Rough figures, taken from calculations and perturbed at random

approximate r2SCAN predicts that Zn-site Cd with an adjacent Zn vacancy [-2] in ZnSe (zinc-blende) has a migration energy (in all three dimensions) of 1.27 eV.

approximate r2SCAN predicts that the interstitial Na atom, q = +1 in SiGe (F-43m) (ordered zinc-blende) has a kinetic barrier to long-range diffusion (in all three dimensions) of 0.65 eV.

approximate r2SCAN predicts that interstitial Hf atoms in the +2 charge state in wurtzite GaN (remark: In r2SCAN a form with the displaced host atom further from the guest, or the host further rearranged, lies up to 0.1 eV below the lowest compact form) has an activation energy for migration (within the (0 0 1) plane) of 1.7 eV.

approximate r2SCAN gives interstitial K diffusion in ZnS (F-43m) (zinc-blende, charge +1) (remark: The lowest form's or the saddle's largest moves, in the smaller cell and then in HSE06, add up to over 0.8 Å, so HSE06's value is less sure) a migration barrier (in all three dimensions) of 0.47 eV.

approximate r2SCAN gives migration of interstitial Zr in SiC (P63mc) (4H, charge +4) a diffusion barrier (within the (0 0 1) plane) of 1.82 eV.

approximate r2SCAN predicts that vacancy-mediated Cl_O (V_O partner) carrying total charge +1 in Y3Al5O12 (Ia-3d) (garnet) (remark: At the highest saddle the closed shell isn't the lowest electronic state) has a migration energy (in all three dimensions) of 3.55 eV.

approximate HSE06 predicts that migration of interstitial sodium in WSe2 (P63/mmc) (bulk 2H, charge +1) (remark: r2SCAN's barrier changed by -0.11 eV from the smaller supercell to the larger, so it may not be converged in the cell's size) has an activation energy for migration (within the (0 0 1) plane) of 1.08 eV.

approximate r2SCAN predicts that the -1 state of Sc on the Cd site paired with a Cd vacancy in CdTe (F-43m) (zinc-blende) has a migration barrier (in all three dimensions) of 0.99 eV.

approximate r2SCAN gives C_int in charge state +4 in ZrSiO4 (I41/amd) (zircon-type) a migration barrier (along [0 0 1]) of 2.25 eV.

approximate r²SCAN gives vanadium migration by the interstitial mechanism in ZnO (P63mc) (wurtzite, charge +2, unpaired electrons: 3) (remark: In r2SCAN a form with the displaced host atom further from the guest, or the host further rearranged, lies up to 0.2 eV below the lowest compact form; At the lowest form or the saddle a carrier is only weakly bound, and spreads over much of the supercell) a migration barrier (within the (0 0 1) plane) of 0.84 eV.

approximate r2SCAN predicts that diffusing C interstitials [0] in zinc-blende InP (unpaired electrons: 2) (remark: If the spin changes on the way, to 0 unpaired electrons, the barrier in r2SCAN could be as low as 1.05 eV; If the spin changes on the way, to 0 unpaired electrons, the barrier in HSE06 could be as low as 1.12 eV) has a migration barrier (in all three dimensions) of 1.25 eV.

approximate HSE06 predicts that Ca(B) diffusing via V(B) [-4] in BN (F-43m) (zinc-blende) has an energy barrier for diffusion (excluding formation) (in all three dimensions) of 4.22 eV.

approximate HSE06 predicts that the +4 state of Zr_int in HfSiO4 (zircon-type) has a migration barrier (along [0 0 1]) of 1.29 eV.

approximate r2SCAN predicts that migration of interstitial magnesium in HfO2 (Pca21) (polar orthorhombic, charge +2) has a kinetic barrier to long-range diffusion (along [0 0 1]) of 2.25 eV.

approximate r2SCAN predicts that the interstitial W atom in the +1 charge state in Si (Fd-3m) (diamond-cubic, unpaired electrons: 1) (remark: If the spin changes on the way, to 3 unpaired electrons, the barrier in r2SCAN could be as low as 2.05 eV; If the spin changes on the way, to 3 unpaired electrons, the barrier in HSE06 could be as low as 1.92 eV) has an activation energy for migration (in all three dimensions) of 1.59 eV.

approximate r2SCAN predicts that Ga_Co with a neighbouring V_Co in Co (hcp) has a diffusion barrier (in all three dimensions) of 1.15 eV.

approximate HSE06 predicts that Ti in interstitial configuration with charge +2 in quartz-type GeO2 (remark: At the highest saddle the closed shell isn't the lowest electronic state) has a migration energy (in all three dimensions) of 2.26 eV.

approximate HSE06 predicts that interstitial Cr atoms [+3] in In2O3 (Ia-3) (bixbyite, unpaired electrons: 3) (remark: r2SCAN's barrier changed by -0.30 eV from the smaller supercell to the larger, so it may not be converged in the cell's size) has an energy barrier for diffusion (excluding formation) (in all three dimensions) of 1.43 eV.

approximate r2SCAN gives the -2 state of diffusing C interstitials in hexagonal La2O3 a long-range migration barrier (within the (0 0 1) plane) of 1.56 eV.

approximate r2SCAN predicts that Mg on interstitial sites, q = +2 in BAs (F-43m) (zinc-blende) has a diffusion barrier (in all three dimensions) of 2.19 eV.

approximate r2SCAN gives O atom at an interstitial site in fluorite-type NiSi2 a migration barrier (in all three dimensions) of 1.02 eV.

approximate r2SCAN predicts that N migration by the vacancy mechanism in TiC (Fm-3m) (rock-salt, on C's site, paired with a vacancy of C) has a migration energy (in all three dimensions) of 3.58 eV.

approximate r2SCAN gives Ru migration by the vacancy mechanism in Ni (Fm-3m) (fcc, on Ni's site, paired with a vacancy of Ni) an activation energy for migration (in all three dimensions) of 1.32 eV.

approximate r2SCAN gives Cr hopping via vacancies in TiSi2 (Fddd) (C54, on Ti's site, paired with a vacancy of Ti) a migration barrier (along [0 1 1]) of 4.41 eV.